Estimates for ideal, clean interfaces

Task: estimate the surrogate r²SCAN+rVV10 result for Na(110) deposited on Ni₃Se₂(112̄0).
Answer: work of separation 1.43 J m-2

Task: estimate the surrogate r²SCAN+rVV10 result for Yb(100) deposited on Nb₃B₂(110).
Answer: work of separation 2.75 J m-2

Task: estimate the surrogate r²SCAN+rVV10 result for Sc₃InN(110) deposited on KNdS₂(101̄4) (remark: this method failed a lab check: work of separation).
Answer: work of separation 1.1 J m-2

Task: estimate the surrogate r²SCAN+rVV10 result for Sr(101̄1) deposited on La₂O₂Se(011̄1) (remark: this method failed a lab check: work of separation).
Answer: work of separation 0.96 J m-2

Task: estimate the surrogate r²SCAN+rVV10 result for InS(100) deposited on cubic PbTiO₃(100).
Answer: work of separation 0.64 J m-2

Q: What does surrogate r²SCAN+rVV10 give for ScS(100) deposited on PbTe(100) (remark: this method failed a lab check: work of separation)?
A: The work of separation is 0.5 J m-2.

Q: What does surrogate r²SCAN+rVV10 give for Cmce BaB2Se6(001) on Fm-3m KH(110)?
A: The work of separation is 0.26 J m-2.

Q: What does surrogate r²SCAN+rVV10 give for P4/mmm MnGa(001) on I-4 Zr3Te(110)?
A: The work of separation is 3.71 J m-2.

Task: estimate the surrogate r²SCAN+rVV10 result for P6/mmm TaB2(0001) on P-3m1 SrMg2As2(10-11) (remark: this method failed a lab check: work of separation).
Answer: work of separation 1.61 J m-2

Q: What does surrogate r²SCAN+rVV10 give for Mo₂N(001) deposited on YPt₃(111)?
A: The work of separation is 3.21 J m-2.

Task: estimate the surrogate r²SCAN+rVV10 result for Sc(0001) on RuB2(210) (ruthenium diboride structure) (remark: this method has passed no lab check, and failed one on pairs that react).
Answer: work of separation 4.38 J m-2

Q: What does surrogate r²SCAN+rVV10 give for Sr(001) in contact with Ga₂O₃(112̄0) (corundum structure) (remark: this method failed a lab check: a work of adhesion's change between two substrates)?
A: The work of separation is 1.86 J m-2.